Surrogate-model predictions

Within estimated r2SCAN+rVV10, Pm-3m TiTc(110) on Pnnm In4Te3(010) (remark: this method failed a lab check: work of separation) is found to have a work of separation per unit area of 1.31 J m-2.
SrO2(001) covered by Mg2Sn(111) was studied in estimated r2SCAN+rVV10, where its work of separation per unit area equals 1.29 J m-2.
Pd(001) deposited on orthorhombic perovskite-type LaInO3(001) was studied in estimated r2SCAN+rVV10 (remark: this method failed a lab check: a work of adhesion's change between two substrates), where its interface separation energy equals 1.68 J m-2.
TmIn3(110) covered by LaRh2(110) was studied in estimated r2SCAN+rVV10, where its work of separation per unit area equals 3.15 J m-2.
Within estimated r2SCAN+rVV10, RbTmS2(0001) covered by TiIr3(110) (remark: this method failed a lab check: work of separation) is found to have a work of separation per unit area of 0.47 J m-2.
Within estimated r2SCAN+rVV10, I41md TaAs(103) on Fm-3m Ca(111) is found to have a work of separation per unit area of 2.12 J m-2.
P43212 Y2Ge2O7(001) on Fm-3m CaTe(100) was studied in estimated r2SCAN+rVV10, where its work of separation per unit area equals 0.77 J m-2.
Within estimated r2SCAN+rVV10, P63/mmc Tc(0001) on Cmcm Fe3Al2Si4(010) is found to have a work of separation per unit area of 3.98 J m-2.
Within estimated r2SCAN+rVV10, Nb6C5(11-1) covered by Ir2Si(001) is found to have a work of separation per unit area of 4.47 J m-2.
Within estimated r2SCAN+rVV10, SrZn2P2(0001) covered by SrSb2O6(11-20) is found to have a work of separation per unit area of 0.87 J m-2.
Ti2AlN(0001) covered by Ru(10-10) was studied in estimated r2SCAN+rVV10, where its work of separation per unit area equals 6.21 J m-2.
TaS3(10-1) covered by Pb(110) was studied in estimated r2SCAN+rVV10, where its work of separation per unit area equals 0.44 J m-2.
Within estimated r2SCAN+rVV10, AgScSe2(10-12) covered by Ca2Si(001) is found to have a work of separation per unit area of 1.24 J m-2.
Na2Te(111) covered by B(10-11) was studied in estimated r2SCAN+rVV10, where its work of separation per unit area equals 1.09 J m-2.
Sr(001) deposited on WSi-terminated W5Si3-type W5Si3(110) was studied in estimated r2SCAN+rVV10 (remark: this method has passed no lab check, and failed one on pairs that react), where its interface separation energy equals 1.94 J m-2.
Al(100) covered by CuAu(001) was studied in estimated r2SCAN+rVV10, where its work of separation per unit area equals 3.83 J m-2.
Within estimated r2SCAN+rVV10, BeS(110) covered by CuBr(110) is found to have a work of separation per unit area of 0.19 J m-2.
Within estimated r2SCAN+rVV10, Fe(111) covered by Mo3Si(100) is found to have a work of separation per unit area of 4.58 J m-2.
Within estimated r2SCAN+rVV10, RuSi(100) covered by VN(100) (remark: this method failed a lab check: work of separation) is found to have a work of separation per unit area of 2.4 J m-2.
SnO(001) covered by Cu3TaSe4(110) was studied in estimated r2SCAN+rVV10, where its work of separation per unit area equals 0.55 J m-2.
Within estimated r2SCAN+rVV10, Gd3BiO3(20-1) covered by Co2AlSi2(0001) (remark: this method failed a lab check: work of separation) is found to have a work of separation per unit area of 2.12 J m-2.
Within estimated r2SCAN+rVV10, LaPt2(100) covered by RuB2(110) is found to have a work of separation per unit area of 3.15 J m-2.
LiZnN(100) covered by VTc(100) was studied in estimated r2SCAN+rVV10 (remark: this method failed a lab check: work of separation), where its work of separation per unit area equals 3.67 J m-2.
GaSb(110) covered by FeNi3(111) was studied in estimated r2SCAN+rVV10 (remark: this method failed a lab check: work of separation), where its work of separation per unit area equals 2.17 J m-2.